Surrogate-model predictions

formula	space group	system	functional	remark	result
2H-WSe2	P63/mmc	In on W's site next to interstitial vanadium (V, which isn't a vacancy)	estimated DFT-HSE06	-	complex binding energy for (In_W–vanadium_i)^{-1} from In_W^{-2} + vanadium_i^{+1} (positive = bound) 1.21 eV
HfZrO4	Pc	Li on Hf's site next to S on O's site, an ordered alloy	ML-estimated DFT-HSE06	shallow levels aren't counted	(+1/-1) transition level below the conduction band 3.05 eV
β-SiC	-	Al at the C position next to an interstitial vanadium atom	ML-DFT-HSE06	-	complex binding energy for Fermi energy at the conduction band edge (positive = bound) 1.06 eV
monoclinic ZrO2	P21/c	Ba on Zr's site next to Cu on Zr's site	estimated DFT-HSE06	shallow levels aren't counted	(-4/-5) transition level above the valence band 3.58 eV
SnO	P4/nmm, no. 129	interstitial Mn (Mn_i) diffusion, tetragonal, neutral	estimated DFT-HSE06	-	migration barrier 0.73 eV
rhombohedral LaAlO3	R-3c, no. 167	vacancy–K defect pair (V_O–K_i)	ML-predicted DFT-HSE06	-	complex binding energy for (V_O–K_i)^{+1} from V_O^{0} + K_i^{+1} (positive = bound) 0.6 eV
theta-Al2O3	C2/m, no. 12	C–Si defect pair (C_Al–Si_O)	surrogate DFT-HSE06	shallow levels aren't counted	(-1/-3) transition level above the valence band 5.92 eV
beta-Ga2O3	-	Hf–P defect pair (Hf_Ga–P_Ga)	surrogate DFT-HSE06	-	complex binding energy for (Hf_Ga–P_Ga)^{+1} from Hf_Ga^{+1} + P_Ga^{0} (positive = bound) 0.36 eV
zinc-blende SiGe	-	In–H defect pair (In_Si–H_i), ordered alloy phase	estimated DFT-HSE06	-	complex binding energy for (In_Si–H_i)^{-2} from In_Si^{-1} + H_i^{-1} (positive = bound) -0.27 eV
A-La2O3	-	S–H defect pair (S_O–H_i)	estimated DFT-HSE06	-	complex binding energy for (S_O–H_i)^{+1} from S_O^{0} + H_i^{+1} (positive = bound) 0.5 eV
2H-MoS2	-	La–La defect pair (La_Mo–La_Mo)	estimated DFT-HSE06	-	complex binding energy for Fermi energy at the conduction band edge (positive = bound) -0.21 eV
CuAu-I ordered InGaAs2	P-4m2, no. 115	Li–vacancy defect pair (Li_Ga–V_In), ordered alloy phase	ML-predicted DFT-HSE06	-	complex binding energy for (Li_Ga–V_In)^{-2} from Li_Ga^{-1} + V_In^{-1} (positive = bound) 0.47 eV
AlN	-	Al–Te defect pair (Al_N–Te_N)	ML-predicted DFT-HSE06	shallow levels aren't counted	(+5/+3) transition level above the valence band 1.33 eV
Si	-	Ge–vacancy defect pair (Ge_Si–V_Si)	estimated DFT-HSE06	-	complex binding energy for (Ge_Si–V_Si)^{0} from Ge_Si^{0} + V_Si^{0} (positive = bound) 0.43 eV
LiTaO3	R3c, no. 161	diffusion of O-site S via O vacancies, rhombohedral, neutral	ML-estimated DFT-r2SCAN	-	migration barrier 3.82 eV
monoclinic HfO2	P2_1/c, no. 14	Sn–Fe defect pair (Sn_Hf–Fe_i)	ML-estimated DFT-HSE06	-	complex binding energy for (Sn_Hf–Fe_i)^{+2} from Sn_Hf^{0} + Fe_i^{+2} (positive = bound) 0.23 eV
beta-Si3N4	-	P–Zn defect pair (P_Si–Zn_Si)	ML-estimated DFT-HSE06	shallow levels aren't counted	(+1/0) donor level above the valence band 0.14 eV
ZnO	-	interstitial Ru (Ru_i) diffusion, +1 charge state	surrogate DFT-r2SCAN	-	migration barrier 0.95 eV
alpha-quartz SiO2	P3221	Ge on Si's site next to Nb on Si's site	ML-predicted DFT-HSE06	-	complex binding energy for neutral pair from neutral constituents (positive = bound) 0.11 eV
cubic BAs	F-43m	Ba on B's site next to In on B's site	ML-estimated DFT-HSE06	shallow levels aren't counted	(0/-1) acceptor level above the valence band 1.16 eV
tetragonal GeO2	-	F–Li defect pair (F_O–Li_i)	ML-estimated DFT-HSE06	-	complex binding energy for (F_O–Li_i)^{0} from F_O^{+1} + Li_i^{+1} + 2 e⁻ (positive = bound) -0.14 eV
GaN	-	Mn–Na defect pair (Mn_Ga–Na_Ga)	estimated DFT-HSE06	shallow levels aren't counted	(-2/-3) triple acceptor level above the valence band 2.95 eV
MgO	Fm-3m	As on O's site next to Ti on Mg's site	ML-estimated DFT-HSE06	shallow levels aren't counted	(+3/+2) triple donor level above the valence band 1.1 eV
Cu2O	Pn-3m	Br migration by the interstitial mechanism, cuprite, charge +1	ML-predicted DFT-r2SCAN	-	migration barrier 0.41 eV